Machine-learning estimates, not calculations

ML-estimated r²SCAN+rVV10 predicts that P21/m HfTe3(001) on Fm-3m PbTe(100) (remark: this method failed a lab check: work of separation) has an interface separation energy of 0.4 J/m².
ML-estimated r²SCAN+rVV10 predicts that the hexagonal NbN (10-11)/tetragonal BaO2 (001) interface (remark: this method failed a lab check: work of separation) has an interface separation energy of 5.6 J/m².
ML-estimated r²SCAN+rVV10 gives the rhombohedral LiPb (11-20)/orthorhombic Hf3AlN (021) interface an interface separation energy of 1.9 J/m².
ML-estimated r²SCAN+rVV10 gives the cubic SrPd2 (111)/cubic Na2Se (110) interface (remark: this method failed a lab check: work of separation) an interface separation energy of 0.9 J/m².